# ML estimates for possibly hypothetical materials (not simulated directly)

crystal & space group & functional & lattice vibrational free energy at 200 K [meV/atom] \\
\hline
AlBaH$_5$ & #33 & ML-r2SCAN & 134.4 \\